Surrogate-model predictions for real and hypothetical materials (not calculations):

When the lead dysprosium silver selenide PbDyAgSe$_3$ (Pnma) is calculated with ML-r²SCAN, the phonon free energy at 100 K is 9 meV/atom.
We ran ML-r²SCAN on La$_2$Ca$_2$Sb$_2$N (I4/mmm) and found that its predicted E$_g$ (with SOC) is 0.0 eV.
When the lutetium zinc oxide Lu$_2$ZnO$_6$ (P-31m) is calculated with ML-r2SCAN with spin–orbit coupling, the SOC-induced valence-band spin splitting is 0.0 meV.
When ZnAlSi$_5$O$_2$N$_7$ (P1) is calculated with ML-r²SCAN, the density is 3.5 g/cc.
We ran ML-r²SCAN on LaAg$_4$ intermetallic (I4/m) and found that its DOS at the Fermi level is 0.40 per eV per atom.
We ran ML-r2SCAN+rVV10 and r2SCAN on Sr3La6Sm2Ta8O35 (Cmc21) and found that its max. thickness-mode k² is 0.1 %.
When the GaP$_{1-x}$Sb$_x$ (x = 0.8125)–Hg$_{0.1875}$Zn$_{0.8125}$Se$_{0.8125}$Te$_{0.1875}$ heterointerface, strained to In$_{0.1875}$Ga$_{0.8125}$As (001) is calculated with ML-HSE06 with spin–orbit coupling, the predicted bandgap of the first layer is 0.8 eV.
We ran ML-r²SCAN on the barium strontium beryllium oxide Ba$_2$Sr$_2$BeO$_5$ (P-1) (at 300 K) and found that its median group speed of heat-conducting phonon modes is 2.4 km/s.